A fitted model's guesses for real and hypothetical materials (not first-principles results):

ML-HSE06, on the structure from r2SCAN, of the electrons alone, at long wavelengths predicts that LiCa16CrIr2N14 [P42/mnm] has a real part of the refractive index of 2.5.